Estimates from a network trained on simulations for known or invented materials (not calculations)

Crystal  Space group  Theory  F_vib including zero-point energy at 200 K [meV/atom]
Mg4SiGeRuRh  P6_3/mmc, no. 194  ML-DFT-r2SCAN  21.4